Ga2PtFeMo2 [I-42d]
functional: ML-DFT (r2SCAN)
E_CB2 − E_CB1: 0.05 eV

ScTl2KCl6 [P21/c]
functional: ML-r2SCAN+rVV10
E_CB2 − E_CB1: 0.00 eV

SnIn2O5 [Pnnm]
functional: ML-DFT (r2SCAN)
E_CB2 − E_CB1: 2.10 eV

C6H14Ru2N2O8Se4Zn [P21]
functional: ML-r2SCAN+rVV10
E_CB2 − E_CB1: 0.00 eV

WZn2O4 [Imm2]
functional: ML-DFT (r2SCAN)
E_CB2 − E_CB1: 0.57 eV

SnCdRb2Te4 [I-42m]
functional: ML-r2SCAN+rVV10
E_CB2 − E_CB1: 2.20 eV

Rb2GeSiTe4 [I-42m]
functional: ML-r2SCAN+rVV10
E_CB2 − E_CB1: 1.23 eV

Fr4OF2 [Pbam]
functional: ML-r2SCAN+rVV10
E_CB2 − E_CB1: 0.95 eV

TlNa9RbCl11 [Pnn2]
functional: ML-r2SCAN+rVV10
E_CB2 − E_CB1: 0.36 eV

ZrTeS4 [Pmn21]
functional: ML-r2SCAN+rVV10
E_CB2 − E_CB1: 0.04 eV

NbAgGeO5 [P1]
functional: ML-DFT (r2SCAN)
E_CB2 − E_CB1: 0.44 eV

ZrKF5 [Immm]
functional: ML-r2SCAN+rVV10
E_CB2 − E_CB1: 0.13 eV

Cs4PbMg3I12 [R-3m]
functional: ML-DFT (r2SCAN)
E_CB2 − E_CB1: 0.26 eV

Au3Rb2Fr [P4/mmm]
functional: ML-DFT (r2SCAN)
E_CB2 − E_CB1: 1.23 eV

Rb2MgCeO4 [P-1]
functional: ML-DFT (r2SCAN)
E_CB2 − E_CB1: 0.08 eV

KSSe [P4/nmm]
functional: ML-r2SCAN+rVV10
E_CB2 − E_CB1: 0.14 eV